Mn2PtO6 [P321]; ML-r2SCAN+U; CB1–CB2 separation within the CBM spin channel: 0.04 eV
CsCuF3 [C2/m, #12]; ML-r2SCAN+rVV10; CB1–CB2 separation within the CBM spin channel: 0.02 eV
Na2ScUSi15GeS38 [P1]; ML-DFT (r2SCAN); CB1–CB2 separation within the CBM spin channel: 0.06 eV
Ca2MnO3 [I4/mmm, #139]; ML-r2SCAN+U; CB1–CB2 separation within the CBM spin channel: 0.37 eV
Nd2MnFe3Sb6O18 [P-1, #2]; ML-r2SCAN+U; CB1–CB2 separation within the CBM spin channel: 0.08 eV
RbVGaSe2S2 [Pmc2_1, #26]; ML-DFT (r2SCAN); CB1–CB2 separation within the CBM spin channel: 0.00 eV
Gd(SH)2I [P2_1/m, #11]; ML-r2SCAN+rVV10; CB1–CB2 separation within the CBM spin channel: 0.06 eV
FeICl5 [C2/c, #15]; ML-r2SCAN+U+rVV10; CB1–CB2 separation within the CBM spin channel: 0.09 eV
PuF3 [P6_3/mmc, #194]; ML-r2SCAN+U; CB1–CB2 separation within the CBM spin channel: 0.01 eV
SbCrO3 [C2/c, #15]; ML-r2SCAN+U; CB1–CB2 separation within the CBM spin channel: 0.11 eV
FrSbCoCl6 [C2, #5]; ML-r2SCAN+U+rVV10; CB1–CB2 separation within the CBM spin channel: 0.53 eV
Pr2CoMnO6 [P21/c]; ML-r2SCAN+U; CB1–CB2 separation within the CBM spin channel: 0.05 eV
Mo3ICl7 [P3m1, #156]; ML-r2SCAN+rVV10; CB1–CB2 separation within the CBM spin channel: 0.01 eV
Mg3Cr5O4(BO3)4 [P1, #1]; ML-r2SCAN+U; CB1–CB2 separation within the CBM spin channel: 0.10 eV
EuAl2Te4Se8O4 [P2_1/c, #14]; ML-DFT (r2SCAN); CB1–CB2 separation within the CBM spin channel: 0.02 eV
Ce4PuS10 [I4/m, #87]; ML-DFT (r2SCAN); CB1–CB2 separation within the CBM spin channel: 0.00 eV
BaNi(SeO4)2 [R-3, #148]; ML-r2SCAN+U; CB1–CB2 separation within the CBM spin channel: 0.54 eV
Mn3CrP6Te2O24 [P1, #1]; ML-r2SCAN+U; CB1–CB2 separation within the CBM spin channel: 0.16 eV
Pt2Mn3O8 [Pmn2_1, #31]; ML-r2SCAN+U; CB1–CB2 separation within the CBM spin channel: 0.04 eV
LiTlCoO3 [P-1, #2]; ML-r2SCAN+U; CB1–CB2 separation within the CBM spin channel: 1.24 eV
Li2LaNpO2Te2 [P4mm, #99]; ML-DFT (r2SCAN); CB1–CB2 separation within the CBM spin channel: 0.04 eV
CsCrBr3 [C2/c, #15]; ML-r2SCAN+U+rVV10; CB1–CB2 separation within the CBM spin channel: 0.10 eV
KNpSiO5 [C2/c, #15]; ML-DFT (r2SCAN); CB1–CB2 separation within the CBM spin channel: 0.05 eV
Co3Cr4(AsO4)6 [P-1, #2]; ML-r2SCAN+U; CB1–CB2 separation within the CBM spin channel: 0.14 eV
CrGe(BO3)2 [P-1]; ML-r2SCAN+U; CB1–CB2 separation within the CBM spin channel: 0.86 eV
Cs2NiVSe4 [C2/c, #15]; ML-r2SCAN+rVV10; CB1–CB2 separation within the CBM spin channel: 0.01 eV
NaTl2CuF6 [C2/m, #12]; ML-r2SCAN+U; CB1–CB2 separation within the CBM spin channel: 1.96 eV
Lu3FeO7 [Pm, #6]; ML-DFT (r2SCAN); CB1–CB2 separation within the CBM spin channel: 0.04 eV
C12H32Br2MoO10 [P-1, #2]; ML-r2SCAN+rVV10; CB1–CB2 separation within the CBM spin channel: 0.01 eV
Li2LaPuO2Te2 [P4mm]; ML-DFT (r2SCAN); CB1–CB2 separation within the CBM spin channel: 0.04 eV
MgNiP2O7 [C2, #5]; ML-r2SCAN+U; CB1–CB2 separation within the CBM spin channel: 0.07 eV
Pb4GdSb3S13 [R3m]; ML-DFT (r2SCAN); CB1–CB2 separation within the CBM spin channel: 0.33 eV